Rough figures, taken from calculations and perturbed at random.

Checked the approximate r2SCAN with HSE06 band edges Schottky barrier Φn for the YPt3/GaAs(110) interface (remark: this method failed its lab check) and got 0.90 eV.
In approximate r²SCAN, the segregation energy per defect associated with the second variant of the Σ5 (100) twist boundary in molybdenum with the compressed atom removed is -2.49 eV.
Applied to the Cr/O-terminated diamond(111) interface (remark: this method failed its lab check), approximate r2SCAN with HSE06 band edges gives the Schottky barrier Φp as 3.57 eV.
Property: E_mig within the (0 0 1) plane; system: interstitial Ti diffusion in WS2 (P6_3/mmc, bulk 2H, 1+ charge state, unpaired electrons: 3); approximate HSE06 value: about 0.8 eV.
What does approximate r²SCAN give for the [0 0 1] migration barrier of He migration by the interstitial mechanism in SnO2 (P42/mnm, rutile, charge 0)? about 0.2 eV.
If approximate r²SCAN is used for Sb incorporated on the N sublattice at the AlN-on-GaN(0001) interface (sheet concentration of 2.85×10¹⁴ atoms/cm²), the resulting impurity segregation energy (interface minus bulk AlN) is about -2.07 eV.
At the approximate HSE06 level, the [0 0 1] migration barrier for La migration by the interstitial mechanism in ZrSiO4 (I41/amd, zircon-type, charge +3) (remark: In r2SCAN a form with the displaced host atom further from the guest, or the host further rearranged, lies up to 0.2 eV below the lowest compact form) is 0.8 eV.
If approximate r2SCAN+rVV10 with HSE06 band edges is used for the WSeTe/W0.5Mo0.5Se2 vdW heterojunction, the resulting CBO (WSeTe relative to Mo0.5W0.5Se2) is about 0.88 eV.
The binding energy for (Al_Si–V_Si)^{-} from Al_Si^{-} + V_Si^{0} (> 0 is attractive) that approximate HSE06 assigns to the vacancy–Al complex (V_Si–Al_Si) in 3C-SiC (remark: Al_Si–v_Si(-1) can rearrange into a lower defect; Al_Si–v_Si can rearrange into a lower defect; v_Si can rearrange into a lower defect) is 0.1 eV.
Method: approximate HSE06; property: binding energy for neutral defects (> 0 is attractive); structure: the C–Al complex (C_N–Al_B) in h-BN; value: -0.16 eV.
The approximate HSE06 + SOC value of the CBO (AlSb relative to Al0.75Ga0.25As0.25Sb0.75) for an Al0.75Ga0.25As0.25Sb0.75/AlSb heterostructure on GaSb(001) is 0.24 eV.
The table lists the approximate r²SCAN E_rel (lowest found at r = 4.52 Å, q = +1, zero at the nearest pair) for Lu on Hf's site next to a vacancy of O in monoclinic HfO2 (P21/c) as 0.3 eV.
With the approximate r2SCAN (VASP, unrelaxed) functional, the ΔΦBn for the phosphorus impurity in an open-volume site of an amorphous Ti0.50(Si,Ge)0.50 contact film on Si0.5Ge0.5 (site 1, coordination shell 1 Ti + 3 Ge + 3 Si, wide-cell sample 3) works out to -0.12 eV.
For B for Si in plane 3 (site 1, with 4 Si as neighbours) at a contact of amorphous Ti0.50Si0.50 on Si, sample 23, we find the approximate HSE06 + SOC segregation energy ΔE_seg vs. bulk to be -0.8 eV.
When the F–F complex (F_O–F_O) in C-type Y2O3 is treated with approximate HSE06, the acceptor ionization energy (-/0) is 5.02 eV.
The approximate HSE06 energy for Ga-site substitution in the second GaSb atomic layer with respect to the main interfacial site for Sc incorporated on the Ga sublattice at the InAs-on-GaSb(001) interface (sheet concentration of 1.33×10¹⁴ atoms/cm²) is -0.03 eV.
In this work, the VBO (GaAs0.875P0.125 relative to GaP0.625Sb0.375) for a GaP0.125As0.875/GaSb0.375P0.625 heterostructure on GaAs(001) at the approximate HSE06 + SOC level is -0.3 eV.
The energy change on moving the impurity from bulk silicon to the interface for Al incorporated on Ge or Si sites at the boundary between the Si0.5Ge0.5 layer and the underlying Si(110) (sheet concentration of 1.19×10¹⁴ atoms/cm²) (remark: the alloy is an ordered stand-in), according to approximate r²SCAN, is about -0.29 eV.
